Estimates, from a fitted model

compound | ML-estimated energy of formation [eV/atom]
Ba₄TiNb₆O₂₁, -3.12
TbNiAsO, -1.95
Li₁₅P₄, -0.69
Cu₀.₇₆Fe₂.₂₄O₄, -1.52
Sr₃F₈, -3.56
SrWO₃, -2.58
Ru3P2, -0.52
Lu₂Se₃ (space group R3̄c, No. 167), -2.02
Nb₅Al₃, -0.30
Ti2CoNi, -0.40
RbC3 (space group I4/mcm), 0.13
BaY₂Si₂O₈, -3.61
Rb₂Gd₆YOF₂₁, -4.20
Cs₂WO₄, -2.35
Ag₅Te₃, -0.12
ScI₃, -1.40